| Formula | Method | Remark | Formation energy [eV/atom] |
|---|---|---|---|
| melt-quenched amorphous Si$_{0.58}$Al$_{0.42}$O$_{1.66}$N$_{0.09}$ | ML-r2SCAN | a learned potential made the glass | -2.86 |